TiIrZn2 (Pmmn) / ML-r2SCAN / shear modulus 63 GPa
BaAg6Sn2 (R-3m, no. 166) / ML-r2SCAN+rVV10 / shear modulus 19 GPa
La4CuGa (P21/m) / ML-r2SCAN / shear modulus 14 GPa
Mg2AuPd2 (C2/c, no. 15) / ML-r2SCAN / shear modulus 35 GPa
BaAgZn2Sn (Imm2, no. 44) / ML-r2SCAN / shear modulus 22 GPa
Fr2ScAg2HF8 (Pm, no. 6) / ML-r2SCAN / shear modulus 13 GPa
Sr4Sb2Te (I-42d, no. 122) / ML-r2SCAN / shear modulus 22 GPa
Np3O8 (Cmmm, no. 65) / ML-r2SCAN / shear modulus 53 GPa
MgVMo(PO4)3 (R3c, no. 161) / ML-r2SCAN+U / shear modulus 56 GPa
Rb8Li7Eu2Zr7F49 (P-1, no. 2) / ML-r2SCAN / shear modulus 18 GPa
CoB12S11O54 (P-1) / ML-r2SCAN+rVV10 / shear modulus 32 GPa
MnAl2Sn (P42/mnm, no. 136) / ML-r2SCAN / shear modulus 55 GPa
Rb2NaAl2SbS7 (P-1, no. 2) / ML-r2SCAN+rVV10 / shear modulus 10 GPa
Ta4N4BiSb3 (Im-3m, no. 229) / ML-r2SCAN / shear modulus 29 GPa
MgIr6 (C2/m, no. 12) / ML-r2SCAN+rVV10 / shear modulus 175 GPa
YCuPdAu (P4mm) / ML-r2SCAN / shear modulus 32 GPa
Ni2AlSi2 (P-3m1) / ML-PBEsol / shear modulus 83 GPa
Ca3N4 (C2/m) / ML-r2SCAN / shear modulus 41 GPa
ZrPd9Al2 (P4/mmm, no. 123) / ML-r2SCAN / shear modulus 64 GPa
Be2Al3CrS8 (R-3m, no. 166) / ML-r2SCAN / shear modulus 60 GPa
CeNiGa (Pnma, no. 62) / ML-r2SCAN / shear modulus 30 GPa
MgPdMn (Pnma, no. 62) / ML-r2SCAN+rVV10 / shear modulus 38 GPa
TaV7O8 (C2/m, no. 12) / ML-r2SCAN+U / shear modulus 105 GPa
MgTa4Ga (I4/mmm, no. 139) / ML-r2SCAN / shear modulus 60 GPa